{"formula": "monolayer GeS on RhTe2", "xc": "ML-r²SCAN+rVV10 with HSE06 band edges", "remark": "this method failed a lab check", "electron injection barrier [eV]": 1.7}
{"formula": "1L-GaTe/PdTe2", "xc": "ML-r²SCAN+rVV10 with HSE06 band edges", "remark": "this method failed a lab check", "electron injection barrier [eV]": 1.0}
{"formula": "monolayer BiOCl on Cr(110)", "xc": "ML-r²SCAN+rVV10 with HSE06 band edges", "remark": "this method failed a lab check", "electron injection barrier [eV]": -0.3}
{"formula": "monolayer MoSSe (S side down) on Mo(111)", "xc": "ML-r²SCAN+rVV10 with HSE06 band edges", "remark": "this method failed a lab check", "electron injection barrier [eV]": 0.7}